# Machine-learning estimates for known or invented materials

Task: estimate the ML-r2SCAN with HSE06 band edges result for a film of YPd₃ on Ge (110) (remark: this method failed a lab check).
Answer: n-type Schottky barrier 0.58 eV

Q: What does ML-r2SCAN with HSE06 band edges give for a film of ZrRu on InP (100) (remark: this method failed a lab check)?
A: The n-type Schottky barrier is 0.26 eV.

Q: What does ML-r2SCAN with HSE06 band edges give for a film of LuSi on ZnO (0001̄) (remark: this method failed a lab check)?
A: The n-type Schottky barrier is -0.10 eV.

Task: estimate the ML-r2SCAN with HSE06 band edges result for Mo3P on AlGaN2(0001) (remark: this method failed a lab check).
Answer: n-type Schottky barrier 1.53 eV